Predictions of a model fitted to DFT for known or invented materials:

We ran ML-r2SCAN and PBEsol on rhombohedral LiPrSe<sub>2</sub> [R-3m] and found that its low-frequency dielectric constant is 23.2.
We ran ML-DFT-r2SCAN on rhombohedral Zn<sub>3</sub>Ga<sub>2</sub>Se<sub>6</sub> [R3] and found that its low-frequency dielectric constant is 9.7.
We ran ML-r2SCAN+U on Na3Li2Cu3Nb4O12 [Cmcm] and found that its low-frequency dielectric constant is 19.2.
When monoclinic Li<sub>2</sub>NiV<sub>2</sub>O<sub>7</sub> [P2<sub>1</sub>/c] is calculated with ML-r2SCAN+U and HSE06, the low-frequency dielectric constant is 9.0.
When triclinic Sr<sub>2</sub>CoSi<sub>4</sub>O<sub>14</sub>·2H<sub>2</sub>O [P-1] is calculated with ML-DFT-r2SCAN, the low-frequency dielectric constant is 6.7.
We ran ML-r2SCAN and r2SCAN+rVV10 on triclinic InSiSn<sub>2</sub>AsSe<sub>5</sub> [P-1] and found that its low-frequency dielectric constant is 27.1.
When trigonal Ba<sub>3</sub>Bi<sub>2</sub>TeO<sub>9</sub> [P-3c1] is calculated with ML-r2SCANh, the low-frequency dielectric constant is 32.5.
We ran ML-DFT-r2SCAN on orthorhombic Ho<sub>3</sub>AgSnSe<sub>7</sub> [Pnma] and found that its low-frequency dielectric constant is 16.5.
We ran ML-DFT-r2SCAN on ErScS3 [Pnma] and found that its low-frequency dielectric constant is 21.1.
We ran ML-PBE0 on monoclinic Sr<sub>3</sub>CaZr<sub>4</sub>O<sub>12</sub> [Pm] and found that its low-frequency dielectric constant is 36.2.
When cubic plutonium tribromide [P23] is calculated with ML-r2SCAN+rVV10 and HSE06, the low-frequency dielectric constant is 9.6.
When orthorhombic Sr<sub>3</sub>SnOSe<sub>4</sub> [Pnma] is calculated with ML-DFT-r2SCAN, the low-frequency dielectric constant is 12.8.
We ran ML-DFT-r2SCAN on monoclinic Cd<sub>3</sub>SnSi<sub>2</sub>O<sub>9</sub> [P2<sub>1</sub>/c] and found that its low-frequency dielectric constant is 10.9.
We ran ML-r2SCAN and r2SCAN+rVV10 on tetragonal MgZnGeS<sub>4</sub> [I-4] and found that its low-frequency dielectric constant is 7.8.
When orthorhombic BeAl<sub>2</sub>SnP<sub>4</sub> [Pnma] is calculated with ML-r2SCAN and r2SCAN+rVV10, the low-frequency dielectric constant is 11.2.
We ran ML-r2SCAN and r2SCAN+rVV10 on monoclinic YInTe<sub>3</sub> [P2<sub>1</sub>/m] and found that its low-frequency dielectric constant is 13.1.
When cubic barium fluoride [Fm-3m] is calculated with ML-PBE0, the low-frequency dielectric constant is 7.3.
We ran ML-r2SCANh on Ba10Si3Ge2 [P63/m] and found that its low-frequency dielectric constant is 28.8.
We ran ML-HSEsol on InBiTe3 [R3m] and found that its low-frequency dielectric constant is 53.0.
We ran ML-DFT-r2SCAN on PbGe2O5 [Cmce] and found that its low-frequency dielectric constant is 20.5.
We ran ML-DFT-r2SCAN on triclinic Y<sub>11</sub>Ta<sub>3</sub>O<sub>24</sub> [P1] and found that its low-frequency dielectric constant is 19.2.
We ran ML-r2SCAN+U and HSE06 on monoclinic Ba<sub>2</sub>Ni<sub>2</sub>ClF<sub>7</sub> [P2<sub>1</sub>/m] and found that its low-frequency dielectric constant is 9.2.
We ran ML-r2SCAN and HSE06 on orthorhombic Fe<sub>2</sub>GeO<sub>5</sub> [Imm2] and found that its low-frequency dielectric constant is 12.1.
We ran ML-r2SCAN+U and HSE06 on monoclinic Zn<sub>2</sub>NiTa<sub>2</sub>O<sub>8</sub> [C2/c] and found that its low-frequency dielectric constant is 16.2.
We ran ML-r2SCANh on TlBTe2 [I-42d] and found that its low-frequency dielectric constant is 22.8.
When Ga2NiO4 [C2/c] is calculated with ML-r2SCAN+U, the low-frequency dielectric constant is 9.8.
When SrLi4GeRuO7 [C2/c] is calculated with ML-r2SCAN and HSE06, the low-frequency dielectric constant is 12.3.
When tetragonal KLiBeF<sub>4</sub> [I-4] is calculated with ML-DFT-r2SCAN, the low-frequency dielectric constant is 5.02.
When rhombohedral Ca<sub>2</sub>C<sub>7</sub>O<sub>16</sub> [R-3] is calculated with ML-DFT-r2SCAN, the low-frequency dielectric constant is 4.81.
When CsAuI2 [C2/m] is calculated with ML-r2SCAN and r2SCAN+rVV10, the low-frequency dielectric constant is 5.97.
When monoclinic BiEr<sub>3</sub>S<sub>6</sub> [P2<sub>1</sub>/m] is calculated with ML-DFT-r2SCAN, the low-frequency dielectric constant is 33.7.
When monoclinic Ba<sub>3</sub>V<sub>2</sub>Sb<sub>8</sub>O<sub>22</sub> [C2/c] is calculated with ML-r2SCAN and r2SCAN+rVV10, the low-frequency dielectric constant is 16.3.